These calculated values have been blurred a little, so none is exact

Task: estimate the approximate HSE06 result for a defect pair of B at the Be position and B at the Be position in wurtzite BeO.
Answer: pairing energy (B_Be^{-1} + B_Be^{-1} → (B_Be-B_Be)^{-2}, isolated defects minus complex) 1.67 eV

Task: estimate the approximate HSE06 result for a defect pair of interstitial H and a vacant S site in 2H-WS2.
Answer: ε(+1/0) − E_v 0.7 eV

Task: estimate the approximate HSE06 result for Cl on O's site next to Ga on Zr's site in monoclinic ZrO2 (space group P21/c).
Answer: pairing energy (Cl_O^{-1} + Ga_Zr^{-1} → (Cl_O-Ga_Zr)^{-2}, isolated defects minus complex) 1.7 eV

Task: estimate the approximate r2SCAN result for Sn migration by the interstitial mechanism in Ge (space group Fd-3m) (diamond-cubic, charge +2).
Answer: migration barrier for 3D diffusion 1.32 eV

Q: What does approximate HSE06 give for a defect pair of interstitial H and a vacant Si site in 4H-SiC (space group P6_3mc) (remark: v_Si–H_i can rearrange into a lower defect; v_Si can rearrange into a lower defect)?
A: The pairing energy (Va_Si^{0} + H_i^{-1} → (Va_Si-H_i)^{-1}, isolated defects minus complex) is 4.84 eV.

Task: estimate the approximate HSE06 result for a defect pair of P at the Si position and P at the Si position in beta-Si3N4 (remark: some electrons of P_Si–P_Si(-4) may be the host's own; P_Si–P_Si(-4) may not be converged; some electrons of P_Si(-3) may be the host's own).
Answer: pairing energy (P_Si^{-3} + P_Si^{-1} → (P_Si-P_Si)^{-4}, isolated defects minus complex) -0.34 eV

Task: estimate the approximate HSE06 result for a defect pair of Hf at the Al position and Hf at the Al position in α-Al2O3 (space group R-3c).
Answer: ε(0/-1) − E_v 7.45 eV

Q: What does approximate HSE06 give for a defect pair of S at the N position and Ge at the Al position in AlN?
A: The ε(+2/0) − E_v is 4.19 eV.

Task: estimate the approximate HSE06 result for a defect pair of B on a lattice site and As on a lattice site in cubic diamond (C).
Answer: pairing energy (neutral pair from neutral constituents, isolated defects minus complex) 6.08 eV

Q: What does approximate HSE06 give for a defect pair of the O self-interstitial and the O self-interstitial in bixbyite In2O3?
A: The ε(0/-2) − E_v is 2.7 eV.

Q: What does approximate HSE06 give for C on Si's site next to interstitial F in diamond cubic Si (space group Fd-3m)?
A: The pairing energy (neutral pair from neutral constituents, isolated defects minus complex) is 0.58 eV.

Q: What does approximate r2SCAN give for migration of the Mn_Ir–Va_Ir pair in Ir?
A: The migration barrier for 3D diffusion is 2.69 eV.

Q: What does approximate HSE06 give for a defect pair of interstitial F and N at the O position in α-quartz SiO2 (remark: N_O–F_i can rearrange into a lower defect)?
A: The ε(-1/-2) − E_v is 5.39 eV.

Q: What does approximate HSE06 give for Si on B's site next to a vacancy of B in cubic BAs (space group F-43m)?
A: The pairing energy (Si_B^{+1} + Va_B^{0} → (Si_B-Va_B)^{+1}, isolated defects minus complex) is 0.41 eV.

Task: estimate the approximate HSE06 result for a defect pair of a vacant B site and antisite N on the B sublattice in h-BN (remark: v_B can rearrange into a lower defect).
Answer: pairing energy (N_B^{0} + Va_B^{-2} → (N_B-Va_B)^{-2}, isolated defects minus complex) 1.5 eV

Task: estimate the approximate HSE06 result for a defect pair of interstitial Li and S at the O position in monoclinic HfO2 (space group P2_1/c) (remark: a level of S_O–Li_i may be missing).
Answer: pairing energy (S_O^{+2} + Li_i^{+1} → (S_O-Li_i)^{+3}, isolated defects minus complex) -0.39 eV

Q: What does approximate HSE06 give for a defect pair of Li at the Zn position and Al at the Zn position in InGaZnO4 (space group P2/m) (ordered alloy phase)?
A: The pairing energy (Fermi level at the conduction band minimum, isolated defects minus complex) is 0.44 eV.

Q: What does approximate HSE06 give for interstitial Au diffusion in WSe2 (space group P6_3/mmc) (bulk 2H, singly positive) (remark: r2SCAN's barrier changed by -0.12 eV from the smaller supercell to the larger, so it may not be converged in the cell's size)?
A: The migration energy barrier E_m parallel to the (0 0 1) plane is 0.31 eV.

Task: estimate the approximate HSE06 result for a defect pair of Sn at the In position and Se at the P position in InP.
Answer: pairing energy (Se_P^{+1} + Sn_In^{+1} + e⁻ → (Se_P-Sn_In)^{+1}, isolated defects minus complex) -0.55 eV

Q: What does approximate HSE06 give for Cl at the O position in Cu2O (space group Pn-3m) (remark: the host may rearrange around Cl_O(-1))?
A: The ε(+1/-1) − E_v is 1.4 eV.

Task: estimate the approximate HSE06 result for a defect pair of a vacant O site and C at the O position in HfZrO4 (space group Pc) (ordered alloy phase) (remark: the host may rearrange around C_O–v_O(+6); C_O–v_O(+6) may not be converged).
Answer: ε(+6/+3) − E_v 2.55 eV

Q: What does approximate HSE06 give for a defect pair of interstitial H and Zr at the Y position in bixbyite Y2O3?
A: The ε(0/-1) − E_v is 5.59 eV.

Task: estimate the approximate HSE06 result for a defect pair of Sb at the Sn position and Nb at the Sn position in rutile SnO2 (space group P4_2/mnm).
Answer: pairing energy (Fermi level at the conduction band minimum, isolated defects minus complex) -0.17 eV

Task: estimate the approximate r2SCAN result for interstitial Zn diffusion in GaP (doubly positive).
Answer: migration barrier for 3D diffusion 0.6 eV

Task: estimate the approximate r2SCAN result for interstitial S diffusion in SnO (space group P4/nmm) (tetragonal, net charge 0).
Answer: migration energy barrier E_m parallel to the (0 0 1) plane 0.94 eV

Task: estimate the approximate HSE06 result for a defect pair of a vacant O site and Al at the Si position in hafnon (HfSiO4).
Answer: pairing energy (Al_Si^{-1} + Va_O^{-2} → (Al_Si-Va_O)^{-3}, isolated defects minus complex) -1.46 eV

Q: What does approximate HSE06 give for a defect pair of Se at the As position and B at the Ga position in GaAs (remark: at or just beyond a band edge in HSE06)?
A: The ε(+1/0) − E_v is 1.68 eV.

Q: What does approximate HSE06 give for Ca on Ga's site next to Sn on Ga's site in β-Ga2O3 (space group C2/m)?
A: The pairing energy (Ca_Ga^{0} + Sn_Ga^{+1} → (Ca_Ga-Sn_Ga)^{+1}, isolated defects minus complex) is 0.17 eV.

Task: estimate the approximate HSE06 result for a defect pair of interstitial H and Sb at the Si position in zinc-blende SiGe (ordered alloy phase) (remark: Sb_Si–H_i can rearrange into a lower defect).
Answer: pairing energy (Sb_Si^{+1} + H_i^{+1} → (Sb_Si-H_i)^{+2}, isolated defects minus complex) -0.69 eV

Task: estimate the approximate r2SCAN result for interstitial Be diffusion in ZnSe (doubly positive).
Answer: migration barrier for 3D diffusion 0.81 eV

Q: What does approximate HSE06 give for a defect pair of F at the N position and As at the N position in GaN?
A: The ε(+2/0) − E_v is 2.6 eV.

Task: estimate the approximate r2SCAN result for migration of the Sr_Ti–Va_Ti pair in TiO2 (space group I4_1/amd) (anatase, net charge -6) (remark: The guest and the vacancy have formal charges of one sign, so they may repel, and be kept together only by the definition).
Answer: migration energy barrier along the [1 0 0] direction 1.75 eV